Estimates, from a fitted model

ML-estimated Debye temperature Θ_D [K]:
BaCdRu | 144
SmMg2As2 | 337
Sr3Zr4Sn14 | 237
CsCoP | 188
DyGa2Rh | 273